Estimates for ideal, clean interfaces

Crystal; Theory; Remark; Work of separation [J/m²]
rhombohedral Ti₅Al₂C₃(0001) on top of orthorhombic Rb₂S₃(010); ML-r²SCAN+rVV10; this method failed a lab check: work of separation; 3.57
Pm-3m LaPd3(100) on P-1 Nb2Se9(001); ML-r²SCAN+rVV10; this method failed a lab check: work of separation; 2.31
fcc Cu(111) on top of cubic LaPd₃(111); ML-r²SCAN+rVV10; -; 2.79
MAX-phase Ti₂AlN(0001) on top of monoclinic CoGe(100); ML-r²SCAN+rVV10; -; 4.31